* MgV3Cd3Ag9O16 in P-43n, (310) surface: ML-DFT (r2SCAN) surface energy 0.64 J m⁻²
* YCu3O6 in P6/mmm, (11-20) surface: ML-DFT (r2SCAN) surface energy 0.97 J m⁻²
* hexagonal Al1 Ca3 P3 (21-31) surface in P63/m: ML-r2SCAN+rVV10 surface energy 0.84 J m⁻²
* LaMgSi4GeIr2Pt4 in I422, (310) surface: ML-DFT (r2SCAN) surface energy 1.41 J m⁻²
* orthorhombic Cd2 In5 Mg5 Rh12 (221) surface in Cmmm: ML-DFT (r2SCAN) surface energy 1.64 J m⁻²
* tetragonal Cd1 Rh3 Sn5 Sr1 (118) surface in I41/amd: ML-RPBE surface energy 0.63 J m⁻²
* monoclinic Hf2 N2 O19 Sc4 Si6 (001) surface in C2/m: ML-DFT (r2SCAN) surface energy 1.28 J m⁻²
* orthorhombic Al1 Fe2 Hf6 (111) surface in Immm: ML-DFT (r2SCAN) surface energy 2.05 J m⁻²